Machine-learning estimates, not calculations

[surrogate DFT-HSE06] diamond cubic Si (Fd-3m), Ge substitutional paired with a Be substitutional: binding energy (positive if they attract) (Be_Si(-2) + Ge_Si(0) → Be_Si–Ge_Si(-2)) = -0.01 eV
[surrogate DFT-HSE06] wurtzite AlN, W substituting for Al paired with Be substituting for Al (remark: shallow levels aren't counted): transition level above valence band (0/-1) = 4.41 eV
[surrogate DFT-HSE06] BN (F-43m), O on N's site next to Zn on B's site (remark: shallow levels aren't counted): transition level above valence band (+1/0) = 0.12 eV
[ML-DFT-HSE06] Si3N4 (P63/m), Al migration by the interstitial mechanism, β-phase, charge -1: migration barrier = 0.57 eV
[surrogate DFT-HSE06] cubic In2O3, Ni interstitial paired with Sn substituting for In: binding energy (positive if they attract) (between neutral defects) = 0.05 eV
[ML-predicted DFT-HSE06] monoclinic ZrO2, Se substituting for O paired with Sc substituting for Zr: binding energy (positive if they attract) (Fermi level at the conduction band's bottom) = 0.23 eV
[surrogate DFT-HSE06] 2H-WS2 (P63/mmc), Ge substituting for W paired with C substituting for S (remark: shallow levels aren't counted): transition level above valence band (-1/-2) = 0.83 eV
[ML-DFT-HSE06] C-type Sc2O3, Sn substituting for Sc paired with As substituting for Sc (remark: shallow levels aren't counted): transition level below conduction band (+3/+1) = 3.04 eV
[estimated DFT-HSE06] MgO (Fm-3m), Li on Mg's site next to Zn on Mg's site: binding energy (positive if they attract) (Li_Mg(-1) + Zn_Mg(+1) → Li_Mg–Zn_Mg(0)) = 0.58 eV
[estimated DFT-r2SCAN] WC-type TaN, vacancy-assisted diffusion of substitutional Br on Ta sites: migration barrier = 3.76 eV
[estimated DFT-r2SCAN] 4H-SiC, Hf_i diffusion, doubly positive: migration barrier = 2.31 eV
[estimated DFT-HSE06] HfO2 (Pca21), N on O's site next to interstitial F: binding energy (positive if they attract) (between neutral defects) = 1.65 eV
[estimated DFT-HSE06] GaSb-I, Li interstitial paired with the Cr interstitial (remark: shallow levels aren't counted): transition level above valence band (+2/+1) = 0.17 eV
[ML-predicted DFT-HSE06] alpha-GaN, Sb substituting for Ga paired with B substituting for Ga (remark: shallow levels aren't counted): transition level above valence band (+2/0) = 3.16 eV
[ML-predicted DFT-HSE06] diamond (C), Li interstitial paired with the Be interstitial: binding energy (positive if they attract) (Be_i(0) + Li_i(0) → Be_i–Li_i(0)) = 1.83 eV
[estimated DFT-r2SCAN] fcc Au, vacancy-assisted diffusion of substitutional C on Au sites: migration barrier = 0.43 eV
[estimated DFT-HSE06] monoclinic ZnGaInO4 (P2/m), vanadium interstitial paired with the F interstitial, an ordered alloy: binding energy (positive if they attract) (F_i(-1) + vanadium_i(+1) → F_i–vanadium_i(0)) = 0.87 eV
[estimated DFT-r2SCAN] zinc blende ZnSe, Ge_i diffusion, singly positive: migration barrier = 0.63 eV
[surrogate DFT-HSE06] rhombohedral AlLaO3, Co interstitial paired with Sc substituting for La: binding energy (positive if they attract) (Sc_La(0) + Co_i(-1) → Sc_La–Co_i(-1)) = 0.61 eV
[ML-predicted DFT-HSE06] zinc-blende GaAs (F-43m), As on Ga's site next to interstitial Cl: binding energy (positive if they attract) (As_Ga(0) + Cl_i(-1) → As_Ga–Cl_i(-1)) = 0.8 eV
[ML-DFT-r2SCAN] fluorite-type CaF2, vacancy-assisted diffusion of substitutional Hf on Ca sites, doubly negative: migration barrier = 2.42 eV
[surrogate DFT-r2SCAN] SrTiO3 (I4/mcm), Lu migration by the interstitial mechanism, tetragonal, charge +3: migration barrier = 1.96 eV
[ML-estimated DFT-HSE06] α-Al2O3, O vacancy paired with Li substituting for Al: binding energy (positive if they attract) (Li_Al(0) + v_O(+2) → Li_Al–v_O(+2)) = 1.29 eV
[ML-estimated DFT-HSE06] 2H-WSe2 (P63/mmc), Sr on W's site next to Ti on W's site: binding energy (positive if they attract) (between neutral defects) = 1.09 eV
[ML-predicted DFT-HSE06] cubic Y2O3 (Ia-3), vanadium interstitial paired with Be substituting for Y (remark: shallow levels aren't counted): transition level below conduction band (+2/+1) = 2.76 eV
[ML-estimated DFT-HSE06] monoclinic ordered Hf0.5Zr0.5O2 (Pc), Ta substituting for Hf paired with Ba substituting for Zr, an ordered alloy: binding energy (positive if they attract) (Ba_Zr(+1) + Ta_Hf(+1) → Ba_Zr–Ta_Hf(+2)) = 0.18 eV
[surrogate DFT-HSE06] zinc blende CdTe, Re substituting for Cd paired with C substituting for Te: binding energy (positive if they attract) (C_Te(0) + Re_Cd(+1) → C_Te–Re_Cd(+1)) = 0.37 eV
[ML-estimated DFT-HSE06] alpha-quartz SiO2 (P3221), vacancy of O next to interstitial F (remark: shallow levels aren't counted): transition level above valence band (+1/-1) = 4.61 eV
[surrogate DFT-HSE06] beta-Ga2O3 (C2/m), Ta substituting for Ga paired with Sc substituting for Ga: binding energy (positive if they attract) (Sc_Ga(0) + Ta_Ga(+2) → Sc_Ga–Ta_Ga(+2)) = 0.12 eV
[estimated DFT-HSE06] rutile SnO2 (P42/mnm), As on O's site next to Hf on Sn's site: binding energy (positive if they attract) (Fermi level at mid-gap) = 0.42 eV
[ML-predicted DFT-r2SCAN] SnO (P4/nmm), S migration by the interstitial mechanism, tetragonal, charge 0: migration barrier = 0.83 eV
[surrogate DFT-HSE06] alpha-Ge, Be interstitial paired with a Sn substitutional: binding energy (positive if they attract) (between neutral defects) = 0.16 eV